Estimates for ideal, clean interfaces

Formula; Theory; Remark; Ideal work of separation [J m⁻²]
Pm-3m HoRh(110) on Fm-3m LiI(110); surrogate r2SCAN+rVV10; this method failed a lab check: work of separation; 0.81
P4/nmm LaOBr(001) on F-43m TiCoSb(100); surrogate r2SCAN+rVV10; -; 0.88
film of hexagonal CoSn(10-10) on tetragonal Ni₃P(101); surrogate r2SCAN+rVV10; -; 3.15
film of hexagonal VP(10-10) on trigonal PtS₂(0001); surrogate r2SCAN+rVV10; this method failed a lab check: work of separation; 0.46
P63/mmc Ho(0001) on P-6m2 WC(10-11); surrogate r2SCAN+rVV10; -; 3.82
F-43m CdSe(110) on R-3c NdAlO3(10-14); surrogate r2SCAN+rVV10; -; 0.68
film of tetragonal Nb₅Se₄(100) on orthorhombic ScAlN₂(010) [wurtzite (10-10)]; surrogate r2SCAN+rVV10; this method failed a lab check: work of separation; 1.15
film of cubic Li(100) on cubic MgCu₂(100); surrogate r2SCAN+rVV10; -; 2.06
film of hexagonal Cr₂AlC(0001) on cubic MgAg(100); surrogate r2SCAN+rVV10; -; 2.87
RuAl(110) on MoB(110) (α-MoB structure); surrogate r2SCAN+rVV10; this method has passed no lab check, and failed one on pairs that react; 4.1
film of cubic VRh₃(110) on tetragonal CuBSe₂(101); surrogate r2SCAN+rVV10; this method failed a lab check: work of separation; 2.7
film of cubic Al(110) on orthorhombic Ca₃SiO(100); surrogate r2SCAN+rVV10; this method failed a lab check: work of separation; 1.56
film of tetragonal MoO₂(101) on orthorhombic WP₂(010); surrogate r2SCAN+rVV10; -; 1.75
film of monoclinic MoO₂(010) on cubic Au(100); surrogate r2SCAN+rVV10; -; 0.65
film of tetragonal FePd(001) on hexagonal Er(10-10); surrogate r2SCAN+rVV10; -; 3.73
film of tetragonal MnAl(001) on orthorhombic YGe(111); surrogate r2SCAN+rVV10; -; 2.52
film of hexagonal LiPd(0001) on tetragonal Nb₃Si₂(110); surrogate r2SCAN+rVV10; -; 3.89
film of tetragonal Pt₂Si(101) on orthorhombic Pt₃Ge₂(101); surrogate r2SCAN+rVV10; -; 2.28
film of hexagonal YGa₂(11-20) on cubic Ag(111); surrogate r2SCAN+rVV10; -; 1.97
film of cubic TmIn₃(110) on monoclinic BaBiO₃(111); surrogate r2SCAN+rVV10; this method failed a lab check: work of separation; 3.04
Ag(001) on Sc-ended ScB2(11−21) (aluminium diboride structure); surrogate r2SCAN+rVV10; this method has passed no lab check, and failed one on pairs that react; 1.84
film of hexagonal Ti₃Al(10-10) on orthorhombic BaPd(010); surrogate r2SCAN+rVV10; -; 1.87
film of hexagonal Ti(10-10) on orthorhombic Ga(001); surrogate r2SCAN+rVV10; -; 3.22
film of cubic Nb(100) on tetragonal TiGa₃(101); surrogate r2SCAN+rVV10; -; 3.77
film of SiC(110) [F-43m] on rhombohedral Sb₂Te₃(0001); surrogate r2SCAN+rVV10; -; 0.8
film of hexagonal Zn(0001) on trigonal SiTe₂(01-11); surrogate r2SCAN+rVV10; -; 0.54
film of hexagonal TiB₂(10-11) on orthorhombic FeAl₃Si₂(110); surrogate r2SCAN+rVV10; -; 3.19
film of cubic ScS(100) on cubic Co₂MnGa(110); surrogate r2SCAN+rVV10; -; 1.92
film of hexagonal CoSn(10-10) on rhombohedral YOF(0001); surrogate r2SCAN+rVV10; this method failed a lab check: work of separation; 0.49
film of tetragonal CuAu(001) on cubic Fe₄N(111); surrogate r2SCAN+rVV10; -; 3.58
film of cubic HfW₂(100) on tetragonal WSi₂(110); surrogate r2SCAN+rVV10; -; 4.63
Fm-3m HgPo(100) on Fd-3m LiGa(110); surrogate r2SCAN+rVV10; -; 1.45